Estimates for ideal, clean interfaces

film of orthorhombic In4Te3(010) on tetragonal CdZnTe2(100) [zincblende (110)] | estimated r2SCAN+rVV10 | interfacial work of separation 0.29 J m⁻²
film of cubic Ir(111) on hexagonal BeO(11-20) | estimated r2SCAN+rVV10 (remark: this method failed a lab check: work of separation) | interfacial work of separation 0.86 J m⁻²
P-62m TaN(10-10) on Pm-3m HoHg(111) | estimated r2SCAN+rVV10 | interfacial work of separation 3.5 J m⁻²
Fm-3m Ag(100) on Fd-3m ZrW2(111) | estimated r2SCAN+rVV10 | interfacial work of separation 3.15 J m⁻²